Estimated by a model fitted to DFT

crystal, system, functional, remark, transition level above valence band (+2/+1) [eV]
4H-SiC, Cl on C's site next to Sb on C's site, ML-estimated HSE06, shallow levels aren't counted, 2.26